- Fe₂B(001) (I4/mcm) with an Ag₃Sn(001) (Pmmn) overlayer: ML-r2SCAN+rVV10 contact potential difference -0.98 eV
- Au(111) (Fm3̄m) with a LaCd(110) (Pm3̄m) overlayer: ML-r2SCAN+rVV10 contact potential difference -1.96 eV
- SrNb₄O₆(001) (P4/mmm) with a HoAs(100) (Fm3̄m) overlayer: ML-r2SCAN+rVV10 contact potential difference 1.14 eV
- Nb₃Sn(100) (Pm3̄n) with a CuTe(001) (Pmmn) overlayer: ML-r2SCAN+rVV10 contact potential difference 0.89 eV
- TiC(100) (Fm3̄m) with a MgPd(100) (Pm3̄m) overlayer: ML-r2SCAN+rVV10 contact potential difference -0.11 eV
- Pnma NiGe(001) on Pnnm NiSb2(010): ML-r2SCAN+rVV10 contact potential difference -0.16 eV
- Im-3m W(111) on Pm-3m HfIr3(111): ML-r2SCAN+rVV10 contact potential difference -0.67 eV
- Cmc21 WP2(010) on Pm-3m MgAu(100), fit 4: ML-r2SCAN+rVV10 contact potential difference 0.87 eV